Surrogate-model predictions (not first-principles results)

[ML-r²SCAN+rVV10 with HSE06 band edges] NaHoS2(10-14) (R-3m)/GaAs(110) (F-43m) heterostructure (remark: 4f levels left out): valence offset (film less substrate) = -1.7 eV
[ML-r²SCAN+rVV10] amorphous Nb0.5Ta0.25Ba0.25O2.125 (remark: a learned potential made the glass): formation energy = -3.1 eV/atom
[ML-r²SCAN+rVV10] amorphous B72Al28 oxynitride with 15% N (remark: a learned potential made the glass): density = 2.2 g/cm³
[ML-DFT-r2SCAN] Rh2Ge on CdZnTe2(001): interface energy = 1.0 J/m²
[ML-r²SCAN+rVV10] triclinic Mo27H20Br2O3 in P1: shear modulus = 45 GPa
[ML-DFT-PBEsol] LaYGa6 in P4/mmm: resistivity at 300 K = 21 μΩ cm
[ML-r²SCAN+U] Cs4Cu3Br10 in Cm: predicted band gap = 0.3 eV
[ML-DFT-r2SCAN] (110) orthorhombic MgAg2 surface in Cmcm: surface energy = 1.0 J/m²